{"formula": "Ca2Ga3", "sg": "Cmcm", "xc": "ML-DFT-r2SCAN", "position of the lowest plasmon resonance [eV]": 13}